Surrogate-model predictions

formula  space group  case  functional  remark  result
monoclinic HfO2  P2_1/c  barium–strontium complex (Ba_Hf–Sr_Hf)  ML-estimated HSE  shallow levels aren't counted  (0/-2) transition level above the valence band 1.55 eV
ordered ferroelectric HfO4Zr  Pc  Cu_i diffusion, q = +1  ML-estimated r²SCAN  -  migration barrier 1.14 eV
bixbyite In2O3  -  arsenic–chlorine complex (As_In–Cl_O)  estimated HSE  -  binding energy Eb (Fermi energy at mid-gap, positive = bound) -0.61 eV
zinc-blende GaAs  F-43m  Re on Ga's site next to Se on As's site  ML-predicted HSE  -  binding energy Eb (Re_Ga[0] + Se_As[+1] ⇌ (Re_Ga-Se_As)[+1], positive = bound) 0.3 eV
Si  -  defect pair of sodium in an interstitial position and vanadium in an interstitial position  ML-estimated HSE  shallow levels aren't counted  (+1/0) donor level above the valence band 0.92 eV
sinoite (N2OSi2)  -  gallium–cobalt complex (Ga_Si–Co_i)  ML-estimated HSE  shallow levels aren't counted  (+1/0) donor level above the valence band 2 eV
beta-N4Si3  P6_3/m  manganese–hydrogen complex (Mn_Si–H_i)  ML-estimated HSE  shallow levels aren't counted  (+1/0) donor level above the valence band 1.04 eV
alpha-Al2O3  R-3c  iron–oxygen complex (Fe_Al–O_i)  ML-predicted HSE  shallow levels aren't counted  (-3/-4) transition level above the valence band 8.03 eV